Output of a DFT surrogate for materials that may not exist:

Formula	Method	Remark	Result
tetragonal tin(IV) fluoride (001) deposited on tetragonal nickel fluoride (100)	ML-r²SCAN+rVV10 with HSE06 band edges	-	barrier height for electrons going from NiF<sub>2</sub> to SnF<sub>4</sub> -2.85 eV
Pca21 CoAsS(010) on I4/mmm Ca2ZnN2(110)	ML-r²SCAN+rVV10 with HSE06 band edges	-	barrier height for electrons going from Ca<sub>2</sub>ZnN<sub>2</sub> to CoAsS -0.14 eV
I-4 ZnGa2Se4(100) on P-3m1 La2O3(0001), fit 2	ML-r²SCAN+rVV10 with HSE06 band edges	-	barrier height for electrons going from La<sub>2</sub>O<sub>3</sub> to ZnGa<sub>2</sub>Se<sub>4</sub> -3.34 eV
orthorhombic lithium triborate (100) deposited on tetragonal copper gallium sulfide (103), coincidence cell 2	ML-r²SCAN+rVV10 with HSE06 band edges	-	barrier height for electrons going from CuGaS<sub>2</sub> to LiB<sub>3</sub>O<sub>5</sub> 2.26 eV
Fm-3m LiBr(100) on I41/amd Mg2NF(001)	ML-r²SCAN+rVV10 with HSE06 band edges	-	barrier height for electrons going from Mg<sub>2</sub>NF to LiBr 1.09 eV
monoclinic arsenic telluride (001) deposited on cubic lithium fluoride (100)	ML-r²SCAN+rVV10 with HSE06 band edges	-	barrier height for electrons going from LiF to As<sub>2</sub>Te<sub>3</sub> -5.64 eV
trigonal actinium oxide (0001) deposited on cubic rubidium hexachloroplatinate (111)	ML-r²SCAN+rVV10 with HSE06 band edges	-	barrier height for electrons going from Rb<sub>2</sub>PtCl<sub>6</sub> to Ac<sub>2</sub>O<sub>3</sub> 3.62 eV
orthorhombic calcium titanate (100) deposited on tetragonal silver indium sulfide (110)	ML-r²SCAN+rVV10 with HSE06 band edges	-	barrier height for electrons going from AgInS<sub>2</sub> to CaTiO<sub>3</sub> 0.25 eV
R-3m RbSmO2(0001) on F-43m ZnTe(100)	ML-r²SCAN+rVV10 with HSE06 band edges	4f levels left out	barrier height for electrons going from ZnTe to RbSmO<sub>2</sub> 4.03 eV
Fm-3m NaI(100) on P63/mmc MoSe2(0001)	ML-r²SCAN+rVV10 with HSE06 band edges	-	barrier height for electrons going from MoSe<sub>2</sub> to NaI 2.26 eV
trigonal hafnium diselenide (0001) deposited on rhombohedral scandium chloride (0001)	ML-r²SCAN+rVV10 with HSE06 band edges	-	barrier height for electrons going from ScCl<sub>3</sub> to HfSe<sub>2</sub> -1.09 eV
trigonal lanthanum oxide (01-11) deposited on hexagonal cadmium selenide (11-20)	ML-r²SCAN+rVV10 with HSE06 band edges	-	barrier height for electrons going from CdSe to La<sub>2</sub>O<sub>3</sub> 2.69 eV
Fd-3m La2Hf2O7(110) on Pna21 ZnGeN2(100)	ML-r²SCAN+rVV10 with HSE06 band edges	-	barrier height for electrons going from ZnGeN<sub>2</sub> to La<sub>2</sub>Hf<sub>2</sub>O<sub>7</sub> 1.34 eV
F-43m GaAs(110) on C2/c GdNbO4(110)	ML-r²SCAN+rVV10 with HSE06 band edges	4f levels left out	barrier height for electrons going from GdNbO<sub>4</sub> to GaAs -1.16 eV
R-3m CaCN2(11-20) on R-3m RbDyO2(0001)	ML-r²SCAN+rVV10 with HSE06 band edges	4f levels left out	barrier height for electrons going from RbDyO<sub>2</sub> to CaCN<sub>2</sub> -3.25 eV
cubic barium sulfide (100) deposited on orthorhombic LaAsTe (001)	ML-r²SCAN+rVV10 with HSE06 band edges	-	barrier height for electrons going from LaAsTe to BaS 0.73 eV
cubic lead titanate (110) deposited on orthorhombic Na<sub>3</sub>AgO<sub>2</sub> (001)	ML-r²SCAN+rVV10 with HSE06 band edges	-	barrier height for electrons going from Na<sub>3</sub>AgO<sub>2</sub> to PbTiO<sub>3</sub> -0.65 eV
F-43m NbFeSb(110) on Pnna SnWO4(010)	ML-r²SCAN+rVV10 with HSE06 band edges	-	barrier height for electrons going from SnWO<sub>4</sub> to NbFeSb 0.46 eV
P42/mnm GeO2(110) on P4mm BaTiO3(100)	ML-r²SCAN+rVV10 with HSE06 band edges	-	barrier height for electrons going from BaTiO<sub>3</sub> to GeO<sub>2</sub> -0.42 eV
rhombohedral SnSb<sub>2</sub>Te<sub>4</sub> (0001) deposited on orthorhombic barium germanate (001)	ML-r²SCAN+rVV10 with HSE06 band edges	-	barrier height for electrons going from BaGeO<sub>3</sub> to SnSb<sub>2</sub>Te<sub>4</sub> -2.96 eV
cubic calcium oxide (100) deposited on cubic silicon (110), coincidence cell 2	ML-r²SCAN+rVV10 with HSE06 band edges	-	barrier height for electrons going from Si to CaO 1.54 eV
orthorhombic Cu<sub>2</sub>HgSiSe<sub>4</sub> (010) deposited on tetragonal tin monoxide (001)	ML-r²SCAN+rVV10 with HSE06 band edges	-	barrier height for electrons going from SnO to Cu<sub>2</sub>HgSiSe<sub>4</sub> 0.08 eV
cubic titanium nickel tin (100) deposited on orthorhombic antimony selenide (100)	ML-r²SCAN+rVV10 with HSE06 band edges	-	barrier height for electrons going from Sb<sub>2</sub>Se<sub>3</sub> to TiNiSn -0.37 eV
cubic lithium antimonide (110) deposited on tetragonal bismuth oxyfluoride (001)	ML-r²SCAN+rVV10 with HSE06 band edges	-	barrier height for electrons going from BiOF to Li<sub>3</sub>Sb 1.02 eV
orthorhombic zinc orthostannate (101) [spinel (111)] deposited on cubic lanthanum aluminate (110)	ML-r²SCAN+rVV10 with HSE06 band edges	-	barrier height for electrons going from LaAlO<sub>3</sub> to Zn<sub>2</sub>SnO<sub>4</sub> -1.39 eV
tetragonal AlInP<sub>2</sub> (100) [zincblende (110)] deposited on cubic lead selenide (100), coincidence cell 2	ML-r²SCAN+rVV10 with HSE06 band edges	-	barrier height for electrons going from PbSe to AlInP<sub>2</sub> 1.36 eV
monoclinic scandium niobate (010) deposited on rhombohedral IGZO (11-20)	ML-r²SCAN+rVV10 with HSE06 band edges	-	barrier height for electrons going from InGaZnO<sub>4</sub> to ScNbO<sub>4</sub> 1.45 eV
cubic sodium chloride (100) deposited on gallium selenide (0001) (P6<sub>3</sub>/mmc)	ML-r²SCAN+rVV10 with HSE06 band edges	-	barrier height for electrons going from GaSe to NaCl 2.77 eV
F-43m ZnS(110) on C2/c Ta2O5(100), fit 2	ML-r²SCAN+rVV10 with HSE06 band edges	-	barrier height for electrons going from Ta<sub>2</sub>O<sub>5</sub> to ZnS 0.98 eV
P42/nmc HgI2(001) on I-42d CuBS2(101)	ML-r²SCAN+rVV10 with HSE06 band edges	-	barrier height for electrons going from CuBS<sub>2</sub> to HgI<sub>2</sub> -1.92 eV
hexagonal molybdenum diselenide (0001) deposited on orthorhombic cesium lead bromide (010)	ML-r²SCAN+rVV10 with HSE06 band edges	-	barrier height for electrons going from CsPbBr<sub>3</sub> to MoSe<sub>2</sub> -0.09 eV
rhombohedral KErTe<sub>2</sub> (0001) deposited on hexagonal sodium phosphide (0001)	ML-r²SCAN+rVV10 with HSE06 band edges	4f levels left out	barrier height for electrons going from Na<sub>3</sub>P to KErTe<sub>2</sub> 0.26 eV